# A fitted model's guesses for possibly hypothetical materials (not simulated directly)

Compound & Theory & Areal energy density of the interface [J m-2] \\
\hline
TiCr$_{2}$/GaP(001) metal-semiconductor junction & ML-r2SCAN meta-GGA & 0.0 \\
YGa$_{2}$/InP(001) metal-semiconductor junction & ML-r2SCAN meta-GGA & -0.2 \\
CoGa$_{3}$/Si(001) metal-semiconductor junction & ML-r2SCAN meta-GGA & 0.9 \\
YPd3 on GaN(10-10) & ML-r2SCAN meta-GGA & 0.9 \\
WIr$_{3}$/4H-SiC(000$\bar{1}$) metal-semiconductor junction & ML-r2SCAN meta-GGA & 1.0 \\
La$_{5}$Si$_{3}$/β-Ga$_{2}$O$_{3}$($\bar{2}$01) metal-semiconductor junction & ML-r2SCAN meta-GGA & -4.3 \\
TiSb/4H-SiC(000$\bar{1}$) metal-semiconductor junction & ML-r2SCAN meta-GGA & 1.5 \\
Zr2Ga on AlP(001) & ML-r2SCAN meta-GGA & 0.0 \\
SrVO$_{3}$/β-Ga$_{2}$O$_{3}$(010) metal-semiconductor junction & ML-r2SCAN meta-GGA & 0.7 \\
ScNi/BeTe(110) metal-semiconductor junction & ML-r2SCAN meta-GGA & -0.4 \\
NbPt2 on AlGaSb2(001) & ML-r2SCAN meta-GGA & 0.3 \\
La/InGaP$_{2}$(110) metal-semiconductor junction & ML-r2SCAN meta-GGA & -3.6 \\